Estimates for ideal, clean interfaces

ML-predicted r2SCAN+rVV10 run on rhombohedral GeTe(11-20) deposited on cubic NbRuSb(110) finished: work of separation = 2.1 J/m²
ML-predicted r2SCAN+rVV10 run on cubic LuMg(100) deposited on tetragonal InGaP2(001) [zincblende (100)] (remark: this method failed a lab check: work of separation) finished: work of separation = 3.04 J/m²
ML-predicted r2SCAN+rVV10 run on cubic CuAu3(111) deposited on tetragonal TiAl3(112) finished: work of separation = 3.11 J/m²
ML-predicted r2SCAN+rVV10 run on cubic Ag(110) deposited on tetragonal PrOBr(001) (remark: this method failed a lab check: work of separation) finished: work of separation = 0.41 J/m²
ML-predicted r2SCAN+rVV10 run on cubic ErMg(111) deposited on orthorhombic Ca2Sn(100) (remark: this method failed a lab check: work of separation) finished: work of separation = 1.47 J/m²
ML-predicted r2SCAN+rVV10 run on cubic SrPd2(111) deposited on cubic MgCu2(111) finished: work of separation = 2.17 J/m²
ML-predicted r2SCAN+rVV10 run on Fm-3m CoSi2(111) on P-6m2 WC(10-10) finished: work of separation = 3.43 J/m²
ML-predicted r2SCAN+rVV10 run on orthorhombic InOF(100) deposited on trigonal BeF2(10-11) finished: work of separation = 1.24 J/m²
ML-predicted r2SCAN+rVV10 run on cubic Rh(100) deposited on rhombohedral RbHoS2(10-14) (remark: this method failed a lab check: work of separation) finished: work of separation = 1.71 J/m²
ML-predicted r2SCAN+rVV10 run on trigonal La2O3(0001) deposited on trigonal CaSb2O6(10-11) finished: work of separation = 1.61 J/m²
ML-predicted r2SCAN+rVV10 run on tetragonal BaTe2(100) deposited on tetragonal Ba4As2O(110) finished: work of separation = 0.85 J/m²
ML-predicted r2SCAN+rVV10 run on monoclinic Te2O5(001) deposited on trigonal CaMg2Bi2(0001) finished: work of separation = 1 J/m²
ML-predicted r2SCAN+rVV10 run on hexagonal Re(10-10) deposited on trigonal La2O3(0001) (remark: this method failed a lab check: work of separation) finished: work of separation = 1.62 J/m²
ML-predicted r2SCAN+rVV10 run on hexagonal C(0001) deposited on tetragonal K2PdCl4(111) (remark: this method failed a lab check: work of separation) finished: work of separation = 0.18 J/m²
ML-predicted r2SCAN+rVV10 run on tetragonal Ni3P(110) deposited on orthorhombic Cr3C2(101) finished: work of separation = 3.45 J/m²
ML-predicted r2SCAN+rVV10 run on cubic YPd3(111) deposited on tetragonal Bi2O2Se(112) (remark: this method failed a lab check: work of separation) finished: work of separation = 1.78 J/m²
ML-predicted r2SCAN+rVV10 run on cubic TmAu(100) deposited on orthorhombic W2C(010) finished: work of separation = 3.98 J/m²
ML-predicted r2SCAN+rVV10 run on orthorhombic NiSi(111) deposited on hexagonal ScB2(11-20) finished: work of separation = 3.88 J/m²
ML-predicted r2SCAN+rVV10 run on cubic LaSb(100) deposited on hexagonal WS2(0001) (remark: this method failed a lab check: work of separation) finished: work of separation = 0.39 J/m²
ML-predicted r2SCAN+rVV10 run on hexagonal YCu5(10-10) deposited on cubic TiN(100) finished: work of separation = 1.6 J/m²
ML-predicted r2SCAN+rVV10 run on Im-3m Mo(110) on P63/mmc Ru(0001) finished: work of separation = 5.49 J/m²
ML-predicted r2SCAN+rVV10 run on tetragonal Ba2CaWO6(110) deposited on orthorhombic Sr2Nb2O7(010) finished: work of separation = 0.93 J/m²
ML-predicted r2SCAN+rVV10 run on cubic Cu(111) deposited on tetragonal PtS(001) (remark: this method failed a lab check: work of separation) finished: work of separation = 1.59 J/m²
ML-predicted r2SCAN+rVV10 run on R-3m CuRhO2(10-14) on Fm-3m CaF2(110) finished: work of separation = 0.44 J/m²